Approximate values from a learned model for real and hypothetical materials (not calculations)

When Hf-site Ta in HfS$_2$ (space group R-3m) (in the growth regime where the defect forms most readily) is calculated with ML-r2SCAN+rVV10 with HSE06 band edges (remark: further charges may be stable), the formation energy with Fermi level in mid gap is 0.22 eV. We ran ML-r2SCAN with HSE06 band edges on Sc vacancy in MgSc2Se4 (space group P6122) (in the growth that favours it most) (remark: further charges may be stable) and found that its formation energy with Fermi level in mid gap is 1.49 eV. When Ca on Ba's site in BaCa2Bi2 (space group P-3m1) (in the growth that favours it most) is calculated with ML-r2SCAN+rVV10 with HSE06 band edges (remark: further charges may be stable), the formation energy with Fermi level in mid gap is 0.26 eV. When O-site C in K$_2$LiAs$_3$O$_9$ (space group Pn-3) (in the growth regime where the defect forms most readily) is calculated with ML-r2SCAN+rVV10 with HSE06 band edges (remark: further charges may be stable), the formation energy with Fermi level in mid gap is 5.37 eV.